# Estimates from a network trained on simulations for known or invented materials

The Ru–Ra antisite pair in hexagonal RaRu5 [P6/mmm, no. 191] (charge: 0) was studied in ML-r²SCAN, where its antisite pair formation energy (nearby sites) equals 4.58 eV.
Within ML-r²SCAN+rVV10, Te and Ti on each other's sites in TiTe5 [Cmcm] (charge: 0) is found to have an antisite pair formation energy (nearby sites) of 2.37 eV.
Within ML-r²SCAN, Ir and Ru on each other's sites in Ir8RuS8 [Fm-3m] (charge: 0) is found to have an antisite pair formation energy (nearby sites) of 0.31 eV.
Fe and La on each other's sites in FeLaN2 [P4/mmm] (charge: 0) was studied in ML-r²SCAN, where its antisite pair formation energy (nearby sites) equals 5.08 eV.
Within ML-r²SCAN+rVV10, Hg and Mg on each other's sites in MgHg2CdSe4 [C2] (charge: 0) is found to have an antisite pair formation energy (nearby sites) of -0.03 eV.
Within ML-r²SCAN, Co and Mg on each other's sites in Co2MgS4 [Fd-3m] (charge: 0) is found to have an antisite pair formation energy (nearby sites) of 0.76 eV.
The Sn–Rh antisite pair in rhombohedral Y3Rh8Sn [R3m, no. 160] (charge: 0) was studied in ML-r²SCAN, where its antisite pair formation energy (nearby sites) equals 0.97 eV.
Within ML-r²SCAN+rVV10, Bi and Ga on each other's sites in GaBi [P4/nmm] (charge: 0) is found to have an antisite pair formation energy (nearby sites) of 1.03 eV.
The Be–Ti antisite pair in orthorhombic BeTi2Se4 [Pbcm, no. 57] (charge: 0) was studied in ML-r²SCAN, where its antisite pair formation energy (nearby sites) equals 1.88 eV.
Nb and Ta on each other's sites in Ta4NbC4 [I4/m] (charge: 0) was studied in ML-r²SCAN, where its antisite pair formation energy (nearby sites) equals 0.15 eV.
The K–In antisite pair in tetragonal KInCr4O14 [I4, no. 79] (charge: 0) was studied in ML-r²SCAN, where its antisite pair formation energy (nearby sites) equals 2.46 eV.
The La–Ag antisite pair in triclinic LaHf10Zr2AgRu4 [P1, no. 1] (charge: 0) was studied in ML-r²SCAN, where its antisite pair formation energy (nearby sites) equals 1.43 eV.